1. alpha-Mg$_3$N$_2$, N vacancy migration, ion charge: -3, path: the easiest: ML-r2SCAN on a learned potential's paths migration barrier 2.3 eV
2. Ba$_5$CaSe$_6$ (space group C2/m), migration of the Ba interstitial, ion charge: 2, path: the easiest: ML-r2SCAN on a learned potential's paths migration barrier 0.8 eV
3. Ba3Sc4O9 (space group R-3m), O migration by the vacancy mechanism, charge: -2, path: the easiest: ML-r2SCAN on a learned potential's paths migration barrier 0.6 eV
4. Ag2GeS3 (space group Cmc21), Ag migration by the interstitial mechanism, charge: 1, path: the easiest: ML-HSE06 on a learned potential's paths migration barrier 0.1 eV
5. PrPaO$_4$ (space group R$\bar{3}$m), O vacancy migration, ion charge: -2, path: the easiest: ML-HSE06 on a learned potential's paths migration barrier 0.7 eV
6. AuScSnS$_3$ (space group Cmcm), migration of the Sc interstitial, ion charge: 1, path: the easiest: ML-r2SCAN+rVV10 on a learned potential's paths migration barrier 1.4 eV
7. Sc$_2$HfAl (space group P4/mmm), Al vacancy migration, path: the easiest: ML-r2SCAN on a learned potential's paths migration barrier 1.4 eV
8. cubic Ca$_2$Si, migration of the Si interstitial, path: the easiest: ML-r2SCAN on a learned potential's paths migration barrier 1.0 eV
9. Mn$_3$V$_{24}$Ga$_4$Pt (space group C2), Ga vacancy migration, path: the easiest: ML-r2SCAN on a learned potential's paths migration barrier 1.7 eV
10. Ba8Hf7PbS12O12 (space group P-1), Ba migration by the vacancy mechanism, charge: 2, path: the easiest: ML-HSE06 on a learned potential's paths migration barrier 1.9 eV
11. Cd$_2$Bi$_2$Se$_7$ (space group Imma), migration of the Cd interstitial, ion charge: 2, path: the easiest: ML-HSE06 on a learned potential's paths migration barrier 0.5 eV
12. Ba$_3$SiO (space group Pm$\bar{3}$m), O vacancy migration, ion charge: -2, path: the easiest: ML-r2SCAN on a learned potential's paths migration barrier 2.9 eV
13. HgZn7Te8 (space group F-43m), Zn migration by the vacancy mechanism, charge: 2, path: the easiest: ML-HSE06 on a learned potential's paths migration barrier 1.3 eV
14. Pd$_8$GeP$_2$ (space group I$\bar{4}$2m), Pd vacancy migration, path: the easiest: ML-r2SCAN on a learned potential's paths migration barrier 0.8 eV
15. Zn$_4$S$_3$Cl$_2$ (space group Pmn2$_1$), migration of the Cl interstitial, ion charge: -1, path: the easiest: ML-r2SCAN+rVV10 on a learned potential's paths migration barrier 0.4 eV
16. GeRu2O7 (space group P21/m), O migration by the vacancy mechanism, charge: 2, path: the easiest: ML-HSE06 on a learned potential's paths migration barrier 1.1 eV
17. Mn$_3$Cr$_3$Ge$_2$SbO$_{14}$ (space group P321), migration of the Mn interstitial, ion charge: 2, path: the easiest: ML-HSE06 on a learned potential's paths migration barrier 1.2 eV
18. Ni$_2$CoSbO$_6$ (space group C2/m), Ni vacancy migration, ion charge: 2, path: the easiest: ML-r2SCAN+U on a learned potential's paths migration barrier 1.5 eV
19. Ta$_2$FeIr$_9$ (space group P4/mmm), Ta vacancy migration, path: the easiest: ML-r2SCAN+rVV10 on a learned potential's paths migration barrier 3.1 eV
20. Sc$_5$SbAs$_4$ (space group P$\bar{3}$), As vacancy migration, path: the easiest: ML-r2SCAN+rVV10 on a learned potential's paths migration barrier 2.4 eV
21. ZnCoBe$_2$B (space group P4/mmm), migration of the Be interstitial, path: the easiest: ML-r2SCAN on a learned potential's paths migration barrier 0.4 eV
22. Ag$_2$SrSiS$_4$ (space group Pmn2$_1$), migration of the Ag interstitial, ion charge: 1, path: the easiest: ML-HSE06 on a learned potential's paths migration barrier 0.1 eV
23. BeSeO$_3$·H$_2$O (space group P2$_1$2$_1$2$_1$), migration of the Be interstitial, ion charge: 2, path: the easiest: ML-r2SCAN on a learned potential's paths migration barrier 0.5 eV
24. CaSnF$_6$ (space group P$\bar{3}$1c), F vacancy migration, ion charge: -1, path: the easiest: ML-r2SCAN+rVV10 on a learned potential's paths migration barrier 0.4 eV
25. CaAgP (space group P63/mmc), Ca migration by the interstitial mechanism, charge: 3, path: the easiest: ML-r2SCAN+rVV10 on a learned potential's paths migration barrier 0.9 eV
26. In$_2$S$_3$ (space group R$\bar{3}$c), migration of the In interstitial, ion charge: 3, path: the easiest: ML-r2SCAN on a learned potential's paths migration barrier 1.2 eV
27. ZnGa$_2$O$_4$ (space group P$\bar{1}$), Ga vacancy migration, ion charge: 2, path: the easiest: ML-HSE06 on a learned potential's paths migration barrier 1.1 eV
28. Zr$_2$ScN (space group Immm), migration of the N interstitial, path: the easiest: ML-r2SCAN on a learned potential's paths migration barrier 1.7 eV
29. In3P6N13 (space group R3m), P migration by the interstitial mechanism, charge: 3, path: the easiest: ML-r2SCAN on a learned potential's paths migration barrier 1.3 eV
30. VSi$_2$ (space group P6$_2$22), Si vacancy migration, path: the easiest: ML-r2SCAN on a learned potential's paths migration barrier 0.5 eV
31. SrV$_2$O$_6$ (space group C222), Sr vacancy migration, ion charge: 2, path: the easiest: ML-HSE06 on a learned potential's paths migration barrier 1.8 eV
32. Cu2CoSnSe4 (space group I-42m), Cu migration by the vacancy mechanism, charge: 1, path: the easiest: ML-r2SCAN on a learned potential's paths migration barrier 0.9 eV